Machine-learning estimates, not calculations

Mo (100) on top of ZnSe2 (100) | surrogate r2SCAN+rVV10 (remark: this method failed a lab check: work of separation) | ideal work of separation: 3.52 J m-2
AcH2 (110) on top of TiS2 (0001) | surrogate r2SCAN+rVV10 (remark: this method failed a lab check: work of separation) | ideal work of separation: 1.75 J m-2
Ti2O (10-10) on top of cubic C (100) | surrogate r2SCAN+rVV10 (remark: this method failed a lab check: work of separation) | ideal work of separation: 6.94 J m-2
CrB (021) on top of Pb (100) | surrogate r2SCAN+rVV10 | ideal work of separation: 2.58 J m-2
Nb3S4 (11-20) on top of Ni3P (110) | surrogate r2SCAN+rVV10 | ideal work of separation: 1.23 J m-2
VB (001) on top of RuB2 (100) | surrogate r2SCAN+rVV10 | ideal work of separation: 5.03 J m-2
Sr (10-10) on top of Be (10-10) | surrogate r2SCAN+rVV10 | ideal work of separation: 2.01 J m-2
P4/mmm TiAl(001) on I41/amd Sn(101) | surrogate r2SCAN+rVV10 | ideal work of separation: 3.38 J m-2
tetragonal MoO2 (101) on top of PdCoO2 (0001) | surrogate r2SCAN+rVV10 | ideal work of separation: 3.19 J m-2
DyH2 (110) on top of Sr2Sn (100) | surrogate r2SCAN+rVV10 (remark: this method failed a lab check: work of separation) | ideal work of separation: 0.94 J m-2
Bi2Sn2O7 (110) on top of Ca2Nb2O7 (110) | surrogate r2SCAN+rVV10 | ideal work of separation: 2.54 J m-2
P4132 Nb3Al2C(100) on Cmcm HfSi2(010) | surrogate r2SCAN+rVV10 | ideal work of separation: 3.79 J m-2